{"formula": "aluminum(111)/InAlO₃(0001) [P6₃/mmc] Schottky contact", "xc": "ML-r2SCAN+rVV10 with HSE06 band edges", "remark": "this method failed a lab check", "Ec − EF at the interface [eV]": 0.3}
{"formula": "iridium oxide (100)/hexagonal scandium nitride (0001)A Schottky contact", "xc": "ML-r2SCAN+rVV10 with HSE06 band edges", "remark": "this method failed a lab check", "Ec − EF at the interface [eV]": 2.4}
{"formula": "iridium monosilicide (101)/ruthenium monosilicide (100) Schottky contact", "xc": "ML-r2SCAN+rVV10 with HSE06 band edges", "remark": "this method failed a lab check", "Ec − EF at the interface [eV]": 0.4}
{"formula": "BaNbO₃(100)/tetragonal barium titanate (100) Schottky contact", "xc": "ML-r2SCAN+rVV10 with HSE06 band edges", "remark": "this method failed a lab check", "Ec − EF at the interface [eV]": 0.1}
{"formula": "NdPt₂(110)/beryllium oxide (0001)B Schottky contact, fit 2", "xc": "ML-r2SCAN+rVV10 with HSE06 band edges", "remark": "this method failed a lab check; 4f levels left out", "Ec − EF at the interface [eV]": 4.8}
{"formula": "Pm-3m LaCd(111) on Fm-3m LiBr(100), fit 2", "xc": "ML-r2SCAN+rVV10 with HSE06 band edges", "remark": "this method failed a lab check", "Ec − EF at the interface [eV]": 1.7}
{"formula": "gallium(001)/barium peroxide (001) Schottky contact", "xc": "ML-r2SCAN+rVV10 with HSE06 band edges", "remark": "this method failed a lab check", "Ec − EF at the interface [eV]": 2.1}
{"formula": "YbPd(110)/hexagonal molybdenum ditelluride (0001) Schottky contact", "xc": "ML-r2SCAN+rVV10 with HSE06 band edges", "remark": "this method failed a lab check", "Ec − EF at the interface [eV]": 0.3}
{"formula": "Mo₂GaC(0001)/strontium pyrotantalate (010) Schottky contact", "xc": "ML-r2SCAN+rVV10 with HSE06 band edges", "remark": "this method failed a lab check", "Ec − EF at the interface [eV]": 0.0}
{"formula": "Pm-3n W(100) on Pmc21 AlGaN2(100) [wurtzite (11-20)], fit 2", "xc": "ML-r2SCAN+rVV10 with HSE06 band edges", "remark": "this method failed a lab check", "Ec − EF at the interface [eV]": 1.7}
{"formula": "zinc(0001)/KErS₂(0001) Schottky contact", "xc": "ML-r2SCAN+rVV10 with HSE06 band edges", "remark": "this method failed a lab check; 4f levels left out", "Ec − EF at the interface [eV]": 3.1}
{"formula": "NbGa₃(101)/bismuth oxychloride (001) Schottky contact", "xc": "ML-r2SCAN+rVV10 with HSE06 band edges", "remark": "this method failed a lab check", "Ec − EF at the interface [eV]": -0.3}
{"formula": "nickel monosilicide (001)/cadmium tin arsenide (110) Schottky contact", "xc": "ML-r2SCAN+rVV10 with HSE06 band edges", "remark": "this method failed a lab check", "Ec − EF at the interface [eV]": -0.3}
{"formula": "niobium diarsenide (001)/barium sulfide (100) Schottky contact", "xc": "ML-r2SCAN+rVV10 with HSE06 band edges", "remark": "this method failed a lab check", "Ec − EF at the interface [eV]": 0.6}
{"formula": "I4/mcm Ta5Si3(101) on F-43m BeS(110)", "xc": "ML-r2SCAN+rVV10 with HSE06 band edges", "remark": "this method failed a lab check", "Ec − EF at the interface [eV]": 1.5}
{"formula": "Pnnm Pd2B(010) on Fd-3m ZnFe2O4(110)", "xc": "ML-r2SCAN+rVV10 with HSE06 band edges", "remark": "this method failed a lab check", "Ec − EF at the interface [eV]": 1.0}
{"formula": "I4/mmm Pt2Si(100) on R-3c AlF3(01-12)", "xc": "ML-r2SCAN+rVV10 with HSE06 band edges", "remark": "this method failed a lab check", "Ec − EF at the interface [eV]": 2.9}
{"formula": "pentatungsten trisilicide (100)/AlGaN₂(110) [wurtzite (10-10)] Schottky contact, fit 2", "xc": "ML-r2SCAN+rVV10 with HSE06 band edges", "remark": "this method failed a lab check", "Ec − EF at the interface [eV]": 1.7}
{"formula": "pentatitanium trisilicide (101̄0)/V₂Se₉(110) Schottky contact", "xc": "ML-r2SCAN+rVV10 with HSE06 band edges", "remark": "this method failed a lab check", "Ec − EF at the interface [eV]": 0.7}
{"formula": "dimolybdenum carbide (010)/BaMg₂Sb₂(0001) Schottky contact", "xc": "ML-r2SCAN+rVV10 with HSE06 band edges", "remark": "this method failed a lab check", "Ec − EF at the interface [eV]": 0.3}
{"formula": "P63/mmc AuSn(10-11) on P3121 GeO2(10-11)", "xc": "ML-r2SCAN+rVV10 with HSE06 band edges", "remark": "this method failed a lab check", "Ec − EF at the interface [eV]": 1.5}
{"formula": "lanthanum bismuthide (100)/calcium fluoride (111) Schottky contact", "xc": "ML-r2SCAN+rVV10 with HSE06 band edges", "remark": "this method failed a lab check", "Ec − EF at the interface [eV]": 2.6}
{"formula": "Pm-3m ZrRh3(111) on Pm-3m RbGeI3(100), fit 3", "xc": "ML-r2SCAN+rVV10 with HSE06 band edges", "remark": "this method failed a lab check", "Ec − EF at the interface [eV]": 0.6}
{"formula": "hafnium disilicide (021)/magnesium germanium nitride (100) Schottky contact", "xc": "ML-r2SCAN+rVV10 with HSE06 band edges", "remark": "this method failed a lab check", "Ec − EF at the interface [eV]": 1.6}